Machine-learning estimates, not calculations

Task: estimate the estimated r2SCAN+rVV10 result for cubic Yb (111) with an orthorhombic ScGe (111) overlayer.
Answer: work of separation W_sep 1.85 J/m^2

Task: estimate the estimated r2SCAN+rVV10 result for Pbam PbZrO3(001) on I4/m Ba2CaWO6(110).
Answer: work of separation W_sep 2.72 J/m^2

Q: What does estimated r2SCAN+rVV10 give for Fm-3m Ir(111) on Pm-3m Ni3Si(110)?
A: The work of separation W_sep is 4.98 J/m^2.

Q: What does estimated r2SCAN+rVV10 give for Pm-3m TmTl(110) on R-3m KPrS2(10-14) (remark: this method failed a lab check: work of separation)?
A: The work of separation W_sep is 0.82 J/m^2.

Q: What does estimated r2SCAN+rVV10 give for Pm-3m ScPd3(100) on Fm-3m LaSe(100)?
A: The work of separation W_sep is 2.39 J/m^2.

Q: What does estimated r2SCAN+rVV10 give for tetragonal AcOBr (001) with a tetragonal CaGeN2 (100) overlayer?
A: The work of separation W_sep is 0.62 J/m^2.

Q: What does estimated r2SCAN+rVV10 give for the wurtzite-structured ZnO (11−20)–Ta (110) interface (remark: this method failed a lab check: a work of adhesion's change between two substrates)?
A: The work of separation W_sep is 2.96 J/m^2.

Q: What does estimated r2SCAN+rVV10 give for tetragonal In (001) with an orthorhombic Ti6Ge5 (110) overlayer?
A: The work of separation W_sep is 2 J/m^2.

Task: estimate the estimated r2SCAN+rVV10 result for tetragonal RbN3 (100) with a cubic Ag (110) overlayer (remark: this method failed a lab check: work of separation).
Answer: work of separation W_sep 0.49 J/m^2

Task: estimate the estimated r2SCAN+rVV10 result for tetragonal BiOBr (001) with a cubic YPtSb (110) overlayer.
Answer: work of separation W_sep 0.54 J/m^2

Task: estimate the estimated r2SCAN+rVV10 result for P63/m Nb3S4(11-20) on Fd-3m C(111) (remark: this method failed a lab check: work of separation).
Answer: work of separation W_sep 2.38 J/m^2

Task: estimate the estimated r2SCAN+rVV10 result for Ru(0001) on ZrSi2(001) (C49 structure) (remark: this method has passed no lab check, and failed one on pairs that react).
Answer: work of separation W_sep 4.27 J/m^2

Task: estimate the estimated r2SCAN+rVV10 result for R-3m KDyS2(0001) on P63mc InN(0001)A.
Answer: work of separation W_sep 0.55 J/m^2

Q: What does estimated r2SCAN+rVV10 give for rhombohedral ScAlCO (10-11) with a tetragonal FeNi (101) overlayer (remark: this method failed a lab check: work of separation)?
A: The work of separation W_sep is 2.14 J/m^2.

Q: What does estimated r2SCAN+rVV10 give for F-43m AlSb(110) on I-42m Cu2CdSnTe4(001)?
A: The work of separation W_sep is 0.39 J/m^2.

Q: What does estimated r2SCAN+rVV10 give for orthorhombic MoGe2 (100) with a tetragonal Nb3Si2 (100) overlayer?
A: The work of separation W_sep is 3.46 J/m^2.